Machine-learning estimates, not calculations

crystal  space group  system  theory  remark  result
monoclinic HfO2  -  single K interstitial with one Lu atom in place of a host Hf atom as its nearest neighbour  estimated HSE06  -  binding energy (attraction positive) for Lu_Hf(-1) + K_i(+1) → Lu_Hf–K_i(0) 0.35 eV
La2O3  P-3m1  interstitial S atom, q = 0, hexagonal  surrogate r2SCAN  -  diffusion barrier 0.89 eV
2H-AlN  -  tin replacing an aluminum atom paired with yttrium substituting for aluminum  ML-predicted HSE06  -  binding energy associated with Sn_Al(+1) + Y_Al(0) → Sn_Al–Y_Al(+1) -0.02 eV
β-Si3N4  -  Fe_Si-O_i pair  estimated HSE06  shallow levels aren't counted  transition level for -3/-4 relative to the VBM 4.59 eV